Surrogate-model predictions

At the ML-predicted r²SCAN+rVV10 level, cobalt monoboride (210) on cubic zinc sulfide (110) (remark: this method failed a lab check: work of separation) shows a separation work of 1.29 J m-2.

According to ML-predicted r²SCAN+rVV10, copper germanium telluride (010) on ScAlN₂ (010) [wurtzite (10-10)] (remark: this method failed a lab check: work of separation) has a separation work of 1.17 J m-2.

At the ML-predicted r²SCAN+rVV10 level, Hf₃Si₂ (110) on thallium fluoride (100) (remark: this method failed a lab check: work of separation) shows a separation work of 1.38 J m-2.

According to ML-predicted r²SCAN+rVV10, PtAl (110) on NbIr (100) has a separation work of 4.85 J m-2.

At the ML-predicted r²SCAN+rVV10 level, chromium monoboride (111) on terbium arsenide (100) shows a separation work of 2.02 J m-2.

According to ML-predicted r²SCAN+rVV10, manganese antimonide (101̄1) on magnesium metavanadate (001) (remark: this method failed a lab check: work of separation) has a separation work of 0.94 J m-2.

According to ML-predicted r²SCAN+rVV10, Pd₃Te₂ (010) on Si₃Ge (112) [diamond structure (110)] (remark: this method failed a lab check: work of separation) has a separation work of 1.88 J m-2.

According to ML-predicted r²SCAN+rVV10, zirconium ditelluride (0001) on V₃Sb (100) has a separation work of 1.54 J m-2.

According to ML-predicted r²SCAN+rVV10, IrGe (011) on yttrium orthoaluminate (001) (remark: this method failed a lab check: work of separation) has a separation work of 1.28 J m-2.

According to ML-predicted r²SCAN+rVV10, HoRh (110) on trigonal germanium dioxide (101̄0) (remark: this method failed a lab check: work of separation) has a separation work of 3.51 J m-2.

According to ML-predicted r²SCAN+rVV10, Immm V3B4(001) on I-43d Cu15Si4(100) has a separation work of 4.03 J m-2.

According to ML-predicted r²SCAN+rVV10, Cu₃Au (110) on barium hexafluorotitanate (101̄0) (remark: this method failed a lab check: work of separation) has a separation work of 0.39 J m-2.

At the ML-predicted r²SCAN+rVV10 level, the diniobium carbide (011̄2)/Pt₃Sn (111) interface (remark: this method has passed no lab check, and failed one on pairs that react) shows an ideal work of separation (W_sep) of 3.79 J m-2.

According to ML-predicted r²SCAN+rVV10, Ta(110) on Sc-ended ScB2(11−21) (aluminium diboride structure) (remark: this method has passed no lab check, and failed one on pairs that react) has an ideal work of separation (W_sep) of 2.7 J m-2.

At the ML-predicted r²SCAN+rVV10 level, the Hf-terminated strontium hafnate (010)/cobalt (0001) interface (remark: this method failed a lab check: a work of adhesion's change between two substrates) shows an ideal work of separation (W_sep) of 1.52 J m-2.

At the ML-predicted r²SCAN+rVV10 level, yttrium dodecaboride (100) on calcium pyrotantalate (100) (remark: this method failed a lab check: work of separation) shows a separation work of 1.46 J m-2.

At the ML-predicted r²SCAN+rVV10 level, CoPt (001) on iron diphosphide (001) (remark: this method failed a lab check: work of separation) shows a separation work of 3.82 J m-2.

At the ML-predicted r²SCAN+rVV10 level, niobium diboride (101̄1) on titanium hydride (101) shows a separation work of 2.53 J m-2.

At the ML-predicted r²SCAN+rVV10 level, P4/mbm Mo3B2(201) on F-43m TiPtSn(110) (remark: this method failed a lab check: work of separation) shows a separation work of 3.84 J m-2.

At the ML-predicted r²SCAN+rVV10 level, I41md TaAs(103) on Cmcm SrSn(010) shows a separation work of 1.09 J m-2.

According to ML-predicted r²SCAN+rVV10, calcium uranate (011̄2) on GST (0001) has a separation work of 0.25 J m-2.

According to ML-predicted r²SCAN+rVV10, silver (110) on dicobalt boride (101) has a separation work of 2.52 J m-2.

According to ML-predicted r²SCAN+rVV10, LaPt₂ (111) on trititanium aluminide (0001) has a separation work of 3.39 J m-2.

At the ML-predicted r²SCAN+rVV10 level, monoclinic molybdenum dioxide (010) on palladium ditelluride (0001) shows a separation work of 0.42 J m-2.

At the ML-predicted r²SCAN+rVV10 level, rhodium (111) on cesium fluoride (100) (remark: this method failed a lab check: work of separation) shows a separation work of 0.46 J m-2.

At the ML-predicted r²SCAN+rVV10 level, I4/mcm Hf2Si(101) on I4/mmm PbF4(001) (remark: this method failed a lab check: work of separation) shows a separation work of 7.69 J m-2.

According to ML-predicted r²SCAN+rVV10, cuprous oxide (111) on zinc rhodium oxide (111) has a separation work of 1.68 J m-2.

According to ML-predicted r²SCAN+rVV10, scandium monoselenide (100) on Cu₂SnTe₃ (121) has a separation work of 0.83 J m-2.

According to ML-predicted r²SCAN+rVV10, RbHoS₂ (112̄0) on radium fluoride (111) has a separation work of 0.79 J m-2.

According to ML-predicted r²SCAN+rVV10, rhodium (110) on RbTbS₂ (101̄4) (remark: this method failed a lab check: work of separation) has a separation work of 1.81 J m-2.

At the ML-predicted r²SCAN+rVV10 level, Ir₃Ge₇ (110) on bismuth diselenide (100) (remark: this method failed a lab check: work of separation) shows a separation work of 1.52 J m-2.

At the ML-predicted r²SCAN+rVV10 level, P63/mmc NbSe2(0001) on P63/mmc AlTi4N3(0001) shows a separation work of 3.17 J m-2.